amorphous Ge0.2Si0.17Sb0.21Te0.42; ML-r2SCAN+rVV10 (remark: a learned potential made the glass); density ρ: 5.13 g/cm3
amorphous Ge0.31Sb0.34Te0.21S0.14; ML-r2SCAN+rVV10 (remark: a learned potential made the glass); density ρ: 5.35 g/cm3
amorphous In0.69B0.18Sn0.13O1.565; ML-r2SCAN+rVV10 (remark: a learned potential made the glass); density ρ: 6.28 g/cm3
amorphous In0.54Si0.19W0.18Zn0.09O1.82; ML-r2SCAN+rVV10 (remark: a learned potential made the glass); density ρ: 5.99 g/cm3
amorphous Al0.58Hf0.35Y0.07O1.675; ML-r2SCAN+rVV10 (remark: a learned potential made the glass); density ρ: 5.98 g/cm3
amorphous AlScOxNy (Al:Sc = 59:41, O:N = 59:41); ML-r2SCAN+rVV10 (remark: a learned potential made the glass); density ρ: 3.38 g/cm3
amorphous Sn0.65P0.21Ga0.14O2.035; ML-r2SCAN+rVV10 (remark: a learned potential made the glass); density ρ: 5.44 g/cm3
amorphous Cu0.83Ag0.17; ML-r2SCAN+rVV10 (remark: a learned potential made the glass); density ρ: 8.79 g/cm3
amorphous Si0.44Al0.39Nb0.17O1.89; ML-r2SCAN+rVV10 (remark: a learned potential made the glass); density ρ: 2.91 g/cm3
amorphous Hf0.66Si0.28Ti0.06O2; ML-r2SCAN+rVV10 (remark: a learned potential made the glass); density ρ: 7.00 g/cm3
amorphous Ge28Sn4Se68; ML-r2SCAN+rVV10 (remark: a learned potential made the glass); density ρ: 4.23 g/cm3
amorphous Sb7P5Se88; ML-r2SCAN+rVV10 (remark: a learned potential made the glass); density ρ: 4.30 g/cm3